A fitted model's guesses for known or invented materials

Calculations on triclinic C26H28N6O4W2 [P-1] with ML-r²SCAN+rVV10 yield a hole effective mass mh* of 13.6 mₑ. With ML-r2SCAN, we obtain for Sn6PdO8 [Fm-3m] a hole effective mass mh* of 1.49 mₑ. With ML-r2SCAN, we obtain for orthorhombic Ca2GaN2H [Pnma] a hole effective mass mh* of 1.40 mₑ. Calculations on GaH5C6OCl2 [P-1] with ML-r²SCAN+rVV10 yield a hole effective mass mh* of 5.5 mₑ. With ML-r²SCAN+rVV10, we obtain for orthorhombic KZnCl3 [Pnma] a hole effective mass mh* of 3.4 mₑ. With ML-r²SCAN+rVV10, we obtain for triclinic C14H12N2O4SZn [P-1] a hole effective mass mh* of 8.2 mₑ. With ML-r²SCAN+rVV10, we obtain for monoclinic K2HfSb2S6 [C2/m] a hole effective mass mh* of 0.52 mₑ. Calculations on trigonal KPbCrCl6 [P312] with ML-r²SCAN+U+rVV10 yield a hole effective mass mh* of 9.3 mₑ. Calculations on monoclinic LiTiO2F [C2/m] with ML-r²SCAN+rVV10 yield a hole effective mass mh* of 4.2 mₑ. With ML-HSE06 with spin-orbit coupling where it matters, averaged at 300 K, over all directions, we obtain for Cd4BeS5 [I-4] an average effective mass of holes with the HSE06 hybrid functional of 0.95 mₑ. Calculations on triclinic CsPbMnCl6 [P1] with ML-r²SCAN+U+rVV10 yield a hole effective mass mh* of 3.10 mₑ. Calculations on orthorhombic CsCaGaF6 [Imma] with ML-r²SCAN+U yield a hole effective mass mh* of 8.6 mₑ. Calculations on monoclinic Cs3PPo2O8 [C2] with ML-r2SCAN yield a hole effective mass mh* of 4.9 mₑ. With ML-r²SCAN+U, we obtain for Rb8V7O22 [P4/mmm] a hole effective mass mh* of 11.9 mₑ. Calculations on orthorhombic As2S5 [Cmcm] with ML-r²SCAN+rVV10 yield a hole effective mass mh* of 1.27 mₑ. Calculations on monoclinic K2La4O2Se2·2H2O [P21/c] with ML-r²SCAN+rVV10 yield a hole effective mass mh* of 2.52 mₑ. With ML-r²SCAN+rVV10, we obtain for NaOsH2Cl8 [C2/m] a hole effective mass mh* of 3.19 mₑ. Calculations on rhombohedral Na3Y3TiS8 [R-3m] with ML-r2SCAN yield a hole effective mass mh* of 0.89 mₑ. Calculations on Si12H11N3Te4 [P21] with ML-r²SCAN+rVV10 yield a hole effective mass mh* of 1.31 mₑ. With ML-r²SCAN+U, we obtain for monoclinic Zn2HfWO6 [P21/c] a hole effective mass mh* of 3.7 mₑ. Calculations on rhombohedral BaPb2H2(CO3)2 [R-3m] with ML-r²SCAN+rVV10 yield a hole effective mass mh* of 1.83 mₑ. With ML-r²SCAN+U, we obtain for Al2FeMoO6 [P-1] a hole effective mass mh* of 9.6 mₑ. With ML-r2SCAN, we obtain for orthorhombic YRhTiO5 [Cmc21] a hole effective mass mh* of 3.14 mₑ. With ML-r²SCAN+rVV10, we obtain for monoclinic Sn4SiO6 [Cc] a hole effective mass mh* of 1.49 mₑ. Calculations on MoSe4Br [P-1] with ML-r²SCAN+rVV10 yield a hole effective mass mh* of 1.95 mₑ. With ML-r2SCAN, we obtain for triclinic Sm4(Cr4O10)(SeO4)4 [P-1] a hole effective mass mh* of 9.9 mₑ. Calculations on monoclinic Ba4Te2SeO [P2/m] with ML-r²SCAN+rVV10 yield a hole effective mass mh* of 0.80 mₑ. With ML-r²SCAN+U, we obtain for orthorhombic MnPdPt2O6 [Cmmm] a hole effective mass mh* of 1.44 mₑ. With ML-r²SCAN+rVV10, we obtain for monoclinic Na2TcF6 [C2/m] a hole effective mass mh* of 14.0 mₑ. Calculations on orthorhombic ZrAg4Se2S2 [Pmm2] with ML-r²SCAN+rVV10 yield a hole effective mass mh* of 0.71 mₑ. Calculations on orthorhombic Y3LuS6 [Imm2] with ML-r²SCAN+rVV10 yield a hole effective mass mh* of 0.81 mₑ. Calculations on cubic Ra2LuRuO6 [Fm-3m] with ML-r2SCAN yield a hole effective mass mh* of 2.74 mₑ.